ML estimates:

With ML-r2SCAN, we obtain for CuRbTe4Y2 (Cmcm, No. 63) a m*_DOS (electrons) of 0.85 m₀.
With ML-r2SCAN, we obtain for Na6CrF12 (P-1) a m*_DOS (electrons) of 13.4 m₀.
With ML-r²SCAN+rVV10, we obtain for C17H13N3O6 (P-1, No. 2) a m*_DOS (electrons) of 9.3 m₀.
With ML-r2SCAN, we obtain for GeNa2P4Zn3 (C222, No. 21) a m*_DOS (electrons) of 0.44 m₀.
With ML-r2SCAN, we obtain for Ra8Lu4MgRu3S24 (P1) a m*_DOS (electrons) of 4.8 m₀.
Calculations on C6H12MnN8O2 (C2/c, No. 15) with ML-r²SCAN+rVV10 yield a m*_DOS (electrons) of 5.9 m₀.
Calculations on K2ThBrCl5 (I4mm) with ML-r²SCAN+rVV10 yield a m*_DOS (electrons) of 18.5 m₀.
Calculations on Ba4O18Ra2Ta3Y3 (P-1, No. 2) with ML-r2SCAN yield a m*_DOS (electrons) of 1.58 m₀.
With ML-r²SCAN+U, we obtain for FeO6Si2Zn (C2/c, No. 15) a m*_DOS (electrons) of 0.51 m₀.
Calculations on Ca2K3O6U (C2/m, No. 12) with ML-r²SCAN+U yield a m*_DOS (electrons) of 7.5 m₀.
With ML-r²SCAN+rVV10, we obtain for Tl2AgBr2Cl (Cm) a m*_DOS (electrons) of 0.92 m₀.
With ML-r²SCAN+rVV10, we obtain for Li2O11Ta4 (C2/m, No. 12) a m*_DOS (electrons) of 1.84 m₀.
Calculations on Br2HgO2Sr2 (C2/m, No. 12) with ML-r2SCAN yield a m*_DOS (electrons) of 0.46 m₀.
With ML-r²SCAN+U, we obtain for F6NaSiV (I-4, No. 82) a m*_DOS (electrons) of 3.5 m₀.
Calculations on Ba2GeSb2 (P21/c, No. 14) with ML-r²SCAN+rVV10 yield a m*_DOS (electrons) of 1.14 m₀.
Calculations on Ce2MgS5 (P21/c, No. 14) with ML-r²SCAN+U yield a m*_DOS (electrons) of 22.5 m₀.
Calculations on C30H24CoSe4O14 (P-1) with ML-r²SCAN+rVV10 yield a m*_DOS (electrons) of 6.1 m₀.
Calculations on Cs9O12Rb3Rh4 (Cmcm, No. 63) with ML-r2SCAN yield a m*_DOS (electrons) of 13.1 m₀.
With ML-r²SCAN+rVV10, we obtain for C6H4N2S3 (Cc, No. 9) a m*_DOS (electrons) of 6.4 m₀.
Calculations on Li4SnTe3 (I4/mcm, No. 140) with ML-r²SCAN+rVV10 yield a m*_DOS (electrons) of 0.72 m₀.
With ML-r2SCAN, we obtain for Li8S6Ta (P-1, No. 2) a m*_DOS (electrons) of 3.5 m₀.
Calculations on O4RhTh (I4122, No. 98) with ML-r²SCAN+U yield a m*_DOS (electrons) of 6.2 m₀.
With ML-r²SCAN+rVV10, we obtain for BrCl2Fr2IPb (I4mm, No. 107) a m*_DOS (electrons) of 0.84 m₀.
With ML-r²SCAN+U, we obtain for Li5Fe4Si6O20 (P1) a m*_DOS (electrons) of 14.6 m₀.